Machine-learning estimates, not calculations

Task: estimate the ML-estimated HSE06 result for a complex of Cd on the Si site and Sn replacing a Si atom in diamond cubic Si in Fd-3m (remark: shallow levels aren't counted).
Answer: E_C − ε(-1/-2) 0.04 eV

Q: What does ML-HSE06 give for a complex of sulfur on the oxygen site and tantalum at a zinc site in wurtzite ZnO in P63mc (remark: shallow levels aren't counted)?
A: The depth of the +3/+2 level below the CBM is 0.83 eV.

Q: What does ML-predicted HSE06 give for a complex of chlorine substituting for oxygen and a Fe_Al substitution in sapphire (Al2O3) (remark: shallow levels aren't counted)?
A: The distance of the -2/-3 level below the conduction band is 0.02 eV.

Task: estimate the ML-predicted HSE06 result for Al on B's site next to Zn on B's site in hexagonal BN (remark: shallow levels aren't counted).
Answer: transition level below conduction band (0/-1) 3.67 eV

Q: What does estimated HSE06 give for a Mg_Ti substitution next to a Zr_Ti substitution in anatase (TiO2) (remark: shallow levels aren't counted)?
A: The transition level below conduction band (0/-2) is 2.49 eV.

Q: What does ML-HSE06 give for one C atom in place of a host La atom paired with the Ca-on-La substitution at nearest-neighbour distance in hexagonal La2O3 (remark: shallow levels aren't counted)?
A: The CBM-referenced depth of ε(-4/-6) is 0.81 eV.

Q: What does ML-predicted HSE06 give for the As_Si-Li_Si pair in α-quartz SiO2 (remark: shallow levels aren't counted)?
A: The 0/-1 transition level relative to the CBM (downward) is 4.93 eV.

Task: estimate the surrogate HSE06 result for F on O's site next to S on O's site in bixbyite Sc2O3 (remark: shallow levels aren't counted).
Answer: E_C − ε(+1/-1) 0.5 eV

Task: estimate the ML-predicted HSE06 result for interstitial Li immediately neighbouring the N_O substitutional defect in polar orthorhombic HfO2 (remark: shallow levels aren't counted).
Answer: energy of the +2/0 transition below the conduction band bottom 4.39 eV

Q: What does ML-predicted HSE06 give for a nearest-neighbor pair of magnesium substituting for tin and fluorine replacing an oxygen atom in tetragonal rutile SnO2 (remark: shallow levels aren't counted)?
A: The energy of the 0/-1 transition below the conduction band bottom is 1.94 eV.

Q: What does ML-predicted HSE06 give for the O_Ge-Sn_Ge pair in germanium (remark: shallow levels aren't counted)?
A: The transition level below conduction band (+1/0) is 0.47 eV.

Task: estimate the ML-HSE06 result for C on the N sublattice with As on the O sublattice as its nearest neighbour in orthorhombic Si2N2O (remark: shallow levels aren't counted).
Answer: distance of the 0/-1 level below the conduction band 3.59 eV